These calculated values have been blurred a little, so none is exact.

With the approximate DFT (r2SCAN) functional, the migration barrier (in all three dimensions) for vacancy-assisted diffusion of substitutional F on O sites in corundum alumina (q=+3) (remark: The guest and the vacancy have formal charges of one sign, so they may repel, and be kept together only by the definition) works out to about 1.8 eV.
For the binding energy (positive if they attract) (Se_P(+1) + v_In(-1) → Se_P–v_In(0)) of the complex formed by an In vacancy and a Se dopant on a P site in zinc-blende indium phosphide (remark: Se_P–v_In can rearrange into a lower defect; v_In can rearrange into a lower defect), approximate DFT (r2SCAN) yields about 0.91 eV.
Here the segregation energy (from the interior of Al0.25Ga0.75As) for interstitial Cl at the Al0.25Ga0.75As/GaAs(001) interface (sheet concentration of 1.56×10¹⁴ atoms/cm²) is given by approximate DFT (r2SCAN) as -0.1 eV.
For the complex formed by a H interstitial defect and an As vacancy in zinc-blende gallium arsenide (F-43m) (remark: v_As–H_i can rearrange into a lower defect; v_As can rearrange into a lower defect), the binding energy (positive if they attract) (between neutral defects) at the approximate hybrid DFT (HSE06) level of theory is about 3.03 eV.
When Sb in place of As at the interface of In0.5Al0.5As on In0.5Ga0.5As(001) (1.44×10¹⁴ per cm²) is treated with approximate hybrid DFT (HSE06), the partition energy (inside In0.5Al0.5As less inside In0.5Ga0.5As) is 0.02 eV.
Our approximate DFT (r2SCAN) estimate of the migration barrier (in all three dimensions) for Be interstitial migration in bixbyite indium oxide (q=+2) is about 2.1 eV.
[approximate hybrid DFT (HSE06)] The migration barrier (along [0 0 1]) for B interstitial migration in orthorhombic disilicon dinitride oxide (q=+3) is 1.8 eV.
Based on approximate r2SCAN+rVV10, the unrelaxed work of separation for Bi2Se3 monolayer contacted by Ru(10-11) (remark: the sheet didn't stay whole) is estimated at about 3.64 J/m².
In the case of WSSe monolayer (S side down) contacted by IrTe2, the unrelaxed work of separation from approximate r2SCAN+rVV10 is 0.5 J/m².
For the electron barrier from the lower sheet into the upper of MoSi2N4 on WTeSe, approximate r2SCAN+rVV10 with HSE06 band edges yields about -0.11 eV.
Density functional theory with approximate r2SCAN+rVV10 with HSE06 band edges puts the electron barrier from the lower sheet into the upper for 1L-Mo0.25W0.75S2/1L-WSe2 at -0.20 eV.
The entry for β-Al1.25Ga0.75O3/β-Al0.5Ga1.5O3 on β-Al0.5Ga1.5O3(001) records the approximate dielectric-dependent hybrid + SOC electron barrier from the first layer into the second as about -0.60 eV.
